compound & symmetry & theory & predicted band gap [eV] \\
\hline
cubic Ca2Al3BiTeO9 & I-43m & ML-r2SCAN+U & 3.0 \\
InScZnSe$_4$ & P2$_1$, #4 & ML-r2SCAN+rVV10 & 1.5 \\
AgCu$_2$RbF$_6$ & C2/m, #12 & ML-r2SCAN meta-GGA & 1.1 \\
Al$_5$CuSc$_6$ & Cmmm, #65 & ML-r2SCAN meta-GGA & 0.0 \\